Values estimated by a neural network (not calculations):

| formula | symmetry | system | functional | remark | result |
|---|---|---|---|---|---|
| Al0.3125Ga0.6875As/In0.75Ga0.25As heterojunction on a (001) GaAs substrate | - | - | ML-HSE06 + SOC | this method failed a lab check | valence band step from In0.75Ga0.25As to Al0.3125Ga0.6875As -0.43 eV |
| Pd3KTe4 | Fmm2, No. 42 | - | ML-r²SCAN+rVV10 | - | formation energy -0.48 eV per atom |
| SmHoGe | P4/nmm, No. 129 | neutral vacancy on the samarium sublattice, Sm-rich regime | ML-r2SCAN meta-GGA | - | defect formation energy 2.11 eV |
| Rh7InSc4Mg6Ba | Pnma, No. 62 | - | ML-r2SCAN meta-GGA | - | formation energy -0.63 eV per atom |